# Approximate values from a learned model for known or invented materials

When substitutional Br on the O site in CaAl₄O₇ [No. 15] (in the growth that favours it most) is calculated with ML-r2SCAN with HSE06 band edges (remark: further charges may be stable), the formation energy with the Fermi level at midgap is 1.46 eV.
When the junction between In₀.₂₅Al₀.₇₅Sb and In₀.₂₅Al₀.₇₅As₀.₅Sb₀.₅ grown on InP(001) is calculated with ML-HSE06 + SOC (remark: this method failed a lab check), the VBO (In₀.₂₅Al₀.₇₅Sb relative to In₀.₂₅Al₀.₇₅As₀.₅Sb₀.₅) is 0.50 eV.
When Mg₂In₃CrS₈ [No. 166] is calculated with ML-r2SCAN and HSE06, the static εr is 10.7.
We ran ML-DFT (r2SCAN) on Ni₂Rh₂IrPt₂ [No. 12] and found that its formation energy from the elements is -0.01 eV per atom.
We ran ML-r2SCAN+rVV10 on a cubic BeS (110)/monoclinic YTaO₄ (11-1) stack (remark: this method failed a lab check) and found that its work of separation per unit area is 1.09 J/m2.
We ran ML-r2SCAN+rVV10 on Ba₄Ca₇Zn₃SiB₂ [No. 47] and found that its shear modulus G is 13.9 GPa.
We ran ML-DFT (r2SCAN) on a neutral vacant N site in V₂Mo₅N₈ [No. 157] (N-rich) and found that its energy of formation is 1.44 eV.
When substitutional Si on the B site in BN [No. 216] is calculated with ML-hybrid DFT (HSE06) (remark: further charges may be stable), the (1+/0) charge transition level above the VBM is 5.52 eV.
When the (20-3) surface of Ra15PbO4F24 [Cm] is calculated with ML-DFT (r2SCAN), the surface energy σ is 0.35 J/m2.
We ran ML-r2SCAN+rVV10 on the 1L-PtS₂/PdTe₂ interface and found that its unrelaxed interfacial cleavage energy is 0.27 J/m2.
We ran ML-DFT (r2SCAN) on the (121) surface of Cu3Mg2 [P4/m] and found that its surface energy σ is 1.20 J/m2.
When 6H-A phase of Ba₃NiSb₂O₉(10-10) is calculated with ML-DFT (r2SCAN), the ionization potential (IP) is 4.54 eV.
When Ag₅Au₄Al₂ [No. 10] is calculated with ML-DFT (r2SCAN), the shear modulus G is 28.1 GPa.
When Mg₀.₆La₀.₄O₁.₀₃N₀.₁₁ on GaN is calculated with ML-r2SCAN with hybrid band edges (remark: a learned potential made the glass; this method failed a lab check), the conduction band offset (barrier for electrons) is 1.07 eV.
When amorphous Al40Si21Te39 is calculated with ML-r2SCAN+rVV10 (remark: a learned potential made the glass), the mass density ρm is 4.20 g/cc.
We ran ML-DFT (r2SCAN) on the (110) surface of NiIr3 [Pm-3m] and found that its surface energy σ is 2.65 J/m2.
When Pd₃SbTe [No. 26] is calculated with ML-DFT (r2SCAN), the ħω_p is 3.71 eV.
We ran ML-DFT (r2SCAN) on Ba₉Y₂Hf₁₂O₃₆ [No. 8] and found that its static εr is 33.7.
We ran ML-r2SCAN+rVV10 on amorphous Ta94Ge6 oxide (remark: a learned potential made the glass) and found that its formation energy per atom (E_form) is -2.95 eV per atom.
When Na₃Ac₂BiS₆ [No. 12] is calculated with ML-hybrid DFT (HSE06), the high-frequency dielectric constant is 5.23.
We ran ML-DFT (r2SCAN) on Fe4Sb5Zn [P4/mmm] and found that its ħω_p is 2.88 eV.
When the crystalline Hf₃ZrC₄/Al₂O₃ interface is calculated with ML-DFT (r2SCAN) (remark: a learned potential made the glass), the work of separation with slabs frozen at the interface geometry is 1.49 J/m2.
We ran ML-DFT (r2SCAN) on Ti₈ZnCoSiIr [No. 111] and found that its formation energy from the elements is -0.43 eV per atom.
When Pt (001) on MoN (10−10) (δ-MoN structure) is calculated with ML-r2SCAN+rVV10 (remark: this method failed a lab check), the interface separation energy is 3.27 J/m2.